Estimated by a model fitted to DFT

Compound	System	Method	Pairing energy (B_Hf× + Be_Hf× → (B_Hf–Be_Hf)×, energy cost of separating the pair) [eV]
ferroelectric orthorhombic HfO2	B_Hf-Be_Hf associate	surrogate HSE06	1.52